Surrogate-model predictions

[ML-predicted HSE06] HfZrO4 (Pc), Sc_Zr-Ti_Hf pair, an ordered alloy (remark: shallow levels aren't counted): ε(-2/-3) − E_V = 5.25 eV
[ML-HSE06 hybrid DFT] rutile SnO2 (P42/mnm), Sc on Sn's site next to interstitial vanadium (V, which isn't a vacancy) (remark: shallow levels aren't counted): (+/0) thermodynamic transition level above the valence band edge = 2.78 eV
[surrogate HSE06] ferroelectric orthorhombic HfO2, La replacing a Hf atom beside substitutional Ba on the Hf sublattice (remark: shallow levels aren't counted): +1/0 level relative to the VBM = 0.65 eV
[ML-estimated HSE06] C (Fd-3m), interstitial H atom as a nearest neighbour of one Bi atom in place of a host C atom (remark: shallow levels aren't counted): transition level above valence band (0/-1) = 5.01 eV
[estimated HSE06] SiGe, ordered as zinc blende (the real alloy is random), Li_Si substitution beside substitutional arsenic on the silicon sublattice (remark: shallow levels aren't counted): transition level above valence band (0/-1) = 0.29 eV
[ML-HSE06] α-Al2O3, Sb atom occupying an Al site paired with a Li_i interstitial (remark: shallow levels aren't counted): location of ε(-1/-3) above the valence band edge = 7.77 eV
[ML-predicted HSE06] monoclinic ZrO2, nearest-neighbor pair of a Co atom at an interstitial site and Mg on the Zr site (remark: shallow levels aren't counted): transition level for +3/+1 relative to the VBM = 0.67 eV
[ML-HSE06] orthorhombic Si2N2O, complex of substitutional La on the Si sublattice and a Be_i interstitial (remark: shallow levels aren't counted): transition level above valence band (+2/+1) = 0.08 eV